{"formula": "W-Sr-O glass (cation ratio W:Sr = 79:21)", "xc": "ML-r2SCAN with HSE06's shift", "remark": "a learned potential made the glass; this method failed a lab check", "predicted optical band gap (Tauc) [eV]": 4.27}
{"formula": "amorphous Al69Zr24Ni7 oxide", "xc": "ML-r2SCAN with HSE06's shift", "remark": "a learned potential made the glass; this method failed a lab check", "predicted optical band gap (Tauc) [eV]": 5.18}
{"formula": "Si30.1Sc8.5O38N23.3 glass", "xc": "ML-r2SCAN with HSE06's shift", "remark": "a learned potential made the glass; this method failed a lab check", "predicted optical band gap (Tauc) [eV]": 4.66}
{"formula": "amorphous Te55Al26As19 oxide", "xc": "ML-r2SCAN with HSE06's shift", "remark": "a learned potential made the glass; this method failed a lab check", "predicted optical band gap (Tauc) [eV]": 3.87}